Estimated by a model fitted to DFT

Crystal	Method	Remark	Ideal work of separation [J/m2]
C2/m Ga2O3(100) on R-3m SrNiF6(11-20)	estimated r2SCAN+rVV10	-	0.41
Fd-3m LuIr2(110) on Pnma Sr3GeO(100)	estimated r2SCAN+rVV10	this method failed a lab check: work of separation	2.42
orthorhombic LaGaO3(100)/tetragonal AlGaAs2(100) [zincblende (110)] interface	estimated r2SCAN+rVV10	-	1.99
bcc Cs(100)/cubic HfO2(111) interface	estimated r2SCAN+rVV10	this method failed a lab check: work of separation	0.63
cubic LaZn(110)/cubic Mg2Ge(110) interface	estimated r2SCAN+rVV10	this method failed a lab check: work of separation	1.66
D022 NbGa3(001)/C49 ZrSi2(001) interface	estimated r2SCAN+rVV10	-	2.93
Fm-3m Cs2GeF6(110) on F-43m HfPdSn(110)	estimated r2SCAN+rVV10	-	0.78
orthorhombic FeB(110)/rhombohedral RbHoSe2(10-14) interface	estimated r2SCAN+rVV10	this method failed a lab check: work of separation	1.11
orthorhombic RuGa2(001)/cubic GaAs(111)B interface	estimated r2SCAN+rVV10	-	1.67
P6/mmm HfB2(11-20) on P63/mmc La(0001)	estimated r2SCAN+rVV10	-	3.41
cubic NbO(100)/B2 HoMg(100) interface	estimated r2SCAN+rVV10	-	2.86
hexagonal Cd(0001)/cubic BeSe(100) interface	estimated r2SCAN+rVV10	this method failed a lab check: work of separation	0.49